Properties predicted by machine learning for known or invented materials:

At the ML-r2SCAN+rVV10 level, a (21-30) slab of BiCuSr (space group P63/mmc, #194) shows a surface energy of 0.84 J/m².

According to ML-DFT (r2SCAN), the interface between Rh2Sb and InGaP2(001) has an interface energy of 0.24 J/m².

According to ML-HSE06 + SOC, the junction between CdxMg1−xTe (x = 0.75) and Al0.75Ga0.25As0.5625Sb0.4375, pseudomorphic on InAs0.5Sb0.5(001) (remark: this method failed a lab check) has an electron barrier from the first layer into the second of -0.20 eV.

At the ML-DFT (r2SCAN) level, MoCoFe2Mn9Hf3 (space group Cm, #8) shows an estimated band gap of 0.00 eV.

At the ML-DFT (r2SCAN) level, In3Cu2PtSc3 (space group P-62m, #189) shows a formation energy of -0.60 eV per atom.

At the ML-DFT (r2SCAN) level, a-W9.8Ge8.8Ga8.1Zn7.1O66.2 (remark: a learned potential made the glass) shows a static dielectric constant of 9.3.

According to ML-r2SCAN with hybrid band edges, amorphous Ta0.6Mg0.4O1.9 on GaP (remark: a learned potential made the glass; this method failed a lab check) has an electron barrier of 1.14 eV.

According to ML-HSE06 + SOC, the junction between Al0.1875Ga0.8125As0.0625P0.9375 and GaAs, pseudomorphic on GaP(110) (remark: this method failed a lab check) has a hole barrier from the first layer into the second of -0.84 eV.

According to ML-HSE06 on a learned potential's paths, rubidium hopping between interstitial positions in CdRbKCl4 (space group Imma, #74) (ion charge: 1, path: the easiest) has a migration barrier of 0.12 eV.

According to ML-DFT (r2SCAN), Ag2ZnGeTe2S2 (space group P1) has a mean lattice thermal conductivity with one isotope of each element at 300 K by the Boltzmann equation in r2SCAN of 0.79 W/(m K).

According to an ML model of a learned potential, a-Si19.8La16.2O64 has a density of 4.31 g/cm³.

According to ML-r2SCAN with HSE06's shift, amorphous Ga63Co21Si16 oxynitride with 22% N (remark: a learned potential made the glass; this method failed a lab check) has an estimated Tauc gap of 3.52 eV.

According to ML-r2SCAN+U, with HSE06's ε∞, NiMgO2 (space group P4/nmm, #129) has a static dielectric constant of 10.5.

At the ML-DFT (r2SCAN) level, a (110) slab of FeCoS2 (space group Pc, #7) shows a surface energy of 0.50 J/m².

At the ML-r2SCAN+rVV10 level, amorphous Ti50Al50 oxide (remark: a learned potential made the glass) shows a Young's modulus of 144 GPa.

At the ML-DFT (r2SCAN) level, Ti2Hf3Ge3 (space group I-43m, #217) shows a plasma frequency of 1.90 eV.

According to ML-r2SCAN with HSE06 band edges, the interface between WIr3 and H-terminated diamond(001) (remark: this method failed a lab check) has an electron barrier of 4.85 eV.

At the ML-r2SCAN+rVV10 with HSE06 band edges level, the KF(100)/Bi2O2S(110) heterojunction shows a valence offset (film less substrate) of -3.53 eV.

According to ML-r2SCAN+rVV10, amorphous tantalum-selenium-sulfur (37 at.% Ta, 12 at.% Se and 51 at.% S) (remark: a learned potential made the glass) has a formation energy of -0.96 eV/atom.

According to ML-DFT (r2SCAN), a (11-1) slab of Cr2Al6Se9O3 (space group C2/c, #15) (from the bulk band edges) has an ionization energy of 5.89 eV.

According to ML-HSE06 + SOC, the junction between InAs1−xSbx (x = 0.375) and Al0.75Ga0.25As0.5Sb0.5, pseudomorphic on GaSb(110) (remark: this method failed a lab check) has a hole barrier from the first layer into the second of 0.31 eV.

At the ML-r2SCAN with HSE06 band edges level, N on O's site in BaLa2PdO5 (space group P4/mbm) (remark: further charges may be stable) shows a transition level above valence band (0/-1) of 1.72 eV.

At the ML-r2SCAN+rVV10 with HSE06 band edges level, W(110) on a Sr-terminated SrSnO3(010) (orthorhombic perovskite structure) substrate shows an electron barrier of -0.17 eV.

According to ML-DFT (r2SCAN), a-Zn26.9In9P6.8O57.4 (remark: a learned potential made the glass) has a static dielectric constant of 12.0.